Estimated by a model fitted to DFT

{"compound": "aluminum (Al)", "system": "vacancy-mediated phosphorus diffusion on the aluminum sublattice", "method": "surrogate DFT-r2SCAN", "migration barrier [eV]": 0.9}